ML-r²SCAN+rVV10 with HSE06 band edges predicts that PrScO$_3$ (100) on La$_2$Si$_2$O$_7$ (001) (remark: 4f levels left out) has a valence offset (film less substrate) of 0.59 eV.
ML-DFT (r2SCAN) gives LaTi$_3$Ga$_{15}$B$_{12}$Ru (P2$_1$/m, monoclinic) a shear modulus of 92 GPa.